# Neural-network predictions for materials that may not exist (not calculations)

- tetragonal Sc₂VAl (No. 123): ML-r2SCAN electronic density of states at the Fermi level N(E_F) 0.441 per eV per atom